compound & symmetry & theory & result \\
\hline
Rb$_3$PbCl$_5$ & P4$_1$ & ML-r2SCAN+rVV10 & shear modulus μ 8.6 GPa \\
MoNi$_3$/6H-SiC(000-1) interface & - & ML-DFT (r2SCAN) & γ$_{int}$ 1.40 J/m² \\
Mg$_2$PdAu & P4/mmm & ML-DFT (r2SCAN) & formation energy from the elements -0.67 eV per atom \\
Zr24Si3TeC8 & P63/mmc & ML-DFT (r2SCAN) & formation energy from the elements -0.68 eV per atom \\